Estimated by a model fitted to DFT

ML-predicted r²SCAN+rVV10 run on P-4m2 InGaSb2(001) [zincblende (100)] on P-3m1 HfSe2(0001) finished: work of separation (WoS) = 0.3 J/m^2